ordered NaAuSe₀.₅S₀.₅ (space group Amm2) by ML-r2SCAN → mean electron effective mass 0.4 m_e
C16F12Cu2HgI4N2O (space group C2/c) by ML-r²SCAN+rVV10 → mean electron effective mass 5 m_e
C₂₀H₁₈B₂Mo₂O₁₂ (space group P1̄) by ML-r²SCAN+rVV10 → mean electron effective mass 9 m_e
CsNpRbSe₃ (space group C2/c) by ML-r²SCAN+rVV10 → mean electron effective mass 9 m_e